Formula, Space group, Case, Theory, Remark, Result
Pt2Ru2NbMn2Ta, Pmmm, -, ML-r²SCAN, "probably metallic, and in good metals electrons carry most of the heat", "κL,min 0.92 W/m·K"
O7Rh3, C2/m, -, ML-r²SCAN, -, best-axis ρλ 19.5 ×10⁻¹⁶ Ω m²
Sc5AgTe8, F-43m, at 300 K, ML-r2SCAN+rVV10, -, mode-heat-capacity-weighted average anharmonic linewidth as a percentage of frequency 2.00
Ni5Zr3, P4/mmm, "neutral Zr vacancy, Zr-rich", ML-r²SCAN, -, change in total magnetic moment 0.00 μB
NiInAlO4, Imma, -, ML-r2SCAN+U, -, crystal density 5.81 g/cm^3
Ca10BSi4, R-3m, -, ML-r²SCAN, -, wavelength of the dip in reflectivity 488 nm
IrSm3O7, P4cc, -, ML-r²SCAN, -, hole effective mass along [001] 10.9 m_0
Be2TlCsCl8, P-1, -, ML-r2SCAN+U+rVV10, -, cell volume per atom 26.6 Å3/atom
AlZn2AgSe3S, Cm, -, ML-HSE06, -, estimated E_gap with SO coupling 2.21 eV
BiY3Te6, P2_1/m, -, ML-r²SCAN, -, net spin moment 0.000 Bohr magnetons per atom
Ga2PtTb, Cmcm, -, ML-r²SCAN, -, rms Fermi velocity ⟨v_F²⟩^(1/2) 6.17 ×10⁵ m/s
Sr2Se4AgSb3, P-4m2, -, ML-r²SCAN, -, real part ε1 of the complex permittivity for 633 nm light 4.4